These calculated values have been blurred a little, so none is exact

Formula  Symmetry  System  Functional  Remark  Result
beta-Si3N4  -  C on N's site next to Mg on Si's site  approximate HSE06  C_N–Mg_Si can rearrange into a lower defect  charge-conserving binding energy for C_N(-1) + Mg_Si(-2) → C_N–Mg_Si(-3) -2.25 eV
monoclinic HfO2  -  first-neighbour pair formed by one C atom in place of a host O atom and the Lu_Hf substitutional defect  approximate HSE06  -  ε(0/-3) − E_V 3.63 eV
4H-SiC  -  F on C's site next to Sc on Si's site  approximate HSE06  -  ε(+2/+1) referenced to the valence band edge 1.67 eV
h-BN  P63/mmc  nearest-neighbour pair of a single Al atom replacing B and N occupying one B site  approximate HSE06  -  thermodynamic charge transition level (+1/0) from the valence band 2.22 eV
hexagonal La2O3  -  nearest-neighbor pair of a vacant oxygen site and fluorine at an oxygen site  approximate HSE06  -  transition level above valence band (-1/-2) 4.82 eV
TiO2  P42/mnm  Si migration by the vacancy mechanism, rutile, on Ti's site, paired with a vacancy of Ti, charge -4  approximate HSE06  -  migration enthalpy (in all three dimensions) 1.58 eV
θ-Al2O3  -  Al-site Y with an adjacent Al vacancy, q = -3  approximate r2SCAN  -  migration enthalpy (along [0 1 0]) 2.66 eV
B3 AlAs  -  nearest-neighbor pair of a Te_As substitution and a Te_As substitution  approximate HSE06  the host may rearrange around Te_As–Te_As(0)  binding energy (positive if they attract) (between neutral defects) -0.17 eV